Machine-learning estimates, not calculations

Compound	Theory	Work of separation [J/m²]
F-43m AlSb(110) on Pnnm RuAs2(001)	surrogate r2SCAN+rVV10	1.45